Estimates from a network trained on simulations for known or invented materials

Compound  Space group  System  Theory  Remark  Result
K$_{2}$Fe(NaO$_{3}$)$_{6}$  R$\bar{3}$, No. 148  -  ML-HSE06  -  estimated E$_{gap}$ 1.26 eV
Ag2CdSnSe4  I-42m  (001) surface  ML-r2SCAN  -  surface energy 0.22 J/m^2
La$_{5}$Ru$_{3}$Cr$_{2}$(110) surface  I2$_{1}$3, No. 199  -  ML-r2SCAN  -  E$_{vac}$ − E$_{F}$ 2.67 eV
CuTe/ZnO (0001) interface  -  -  ML-r2SCAN  -  interfacial energy 1.08 J/m^2
delta-TaNi$_{3}$  -  neutral nickel vacancy (V$_{\mathrm{Ni}}$), nickel-rich environment  ML-r2SCAN  -  defect formation enthalpy ΔH$_{f}$ 1.75 eV
KNaTe  Pnma, No. 62  -  ML-r2SCAN  -  κ$_{L}$ (avg., isotopically pure, 300 K, r2SCAN-BTE) 1.46 W m-1 K-1
ScB12 on O-terminated diamond(111)  -  -  ML-r2SCAN with HSE06 band edges  this method failed a lab check  n-type barrier height 3.18 eV
Ca$_{3}$Gd$_{3}$AlCu$_{2}$O$_{12}$  I4mm, No. 107  -  ML-r2SCAN  -  optical dielectric constant 6.75
As2Po2Te  R-3m  -  ML-r2SCAN+rVV10  -  incompressibility 38.7 GPa
SrLa$_{2}$Cd$_{2}$As$_{6}$  C2, No. 5  -  ML-r2SCAN  -  incompressibility 53 GPa
CePtGe  Pmmn, No. 59  -  ML-HSE06  -  estimated E$_{gap}$ 0.00 eV
CeSnAsN  R-3m  Y on Ce's site  ML-HSE06  further charges may be stable  acceptor ionization energy (0/-1) 0.06 eV
BaAs$_{2}$  Pc, No. 7  oxygen substitutional on arsenic (O$_{\mathrm{As}}$)  ML-r2SCAN+rVV10 with HSE06 band edges  further charges may be stable  acceptor ionization energy (0/-1) 0.33 eV
SrZr$_{0.25}$Sn$_{0.75}$O$_{3}$/SrTiO$_{3}$ heterostructure, pseudomorphic on SrZr$_{0.5}$Hf$_{0.5}$O$_{3}$(001)  -  -  an ML model of a dielectric-dependent hybrid + spin-orbit coupling  this method failed a lab check  electron barrier from the first layer into the second layer -1.01 eV
largely disordered HfLu on amorphous Al2O3  -  -  ML-r2SCAN  a learned potential made the glass; this method failed a lab check  metal gate effective work function 3.35 eV
V$_{12}$B$_{5}$Pd$_{2}$Rh$_{5}$(001) surface  F222, No. 22  -  ML-r2SCAN  -  E$_{vac}$ − E$_{F}$ 4.59 eV
C49-TiSi2 on AlP(110)  -  -  ML-r2SCAN  -  interfacial energy 1.20 J/m^2
In$_{0.125}$Ga$_{0.875}$As/Hg$_{0.3125}$Mg$_{0.6875}$S heterostructure, pseudomorphic on GaAs(001)  -  -  ML-HSE06 + spin-orbit coupling  this method failed a lab check  electron barrier from the first layer into the second layer -0.17 eV
cubic antiperovskite Ca$_{3}$PN (100) with an antifluorite Ir$_{2}$P (111) overlayer  -  -  ML-r2SCAN+rVV10 with HSE06 band edges  this method failed a lab check  n-type barrier height 1.46 eV
a-Zn$_{0.73}$Hf$_{0.14}$Al$_{0.13}$O$_{x}$  -  -  ML-r2SCAN  a learned potential made the glass  static dielectric constant ε$_{0}$ 13.3
Y$_{10}$Ir$_{4}$Ru$_{3}$Pt$_{4}$Rh$_{3}$  C2/m, No. 12  -  ML-r2SCAN  -  estimated E$_{gap}$ 0.00 eV
Th4Al4Cu3GeAs  R3m  -  ML-r2SCAN  -  plasma frequency ω$_{p}$ 2.05 eV
Y$_{2}$AlN$_{3}$  Cmc2$_{1}$, No. 36  -  ML-r2SCAN+rVV10, without spin-orbit coupling, averaged at 300 K, over all directions  -  avg. m$_{h}$* 1.11 mₑ
amorphous La82Al18 oxide  -  -  ML-r2SCAN+rVV10  a learned potential made the glass  density 5.85 g/cm3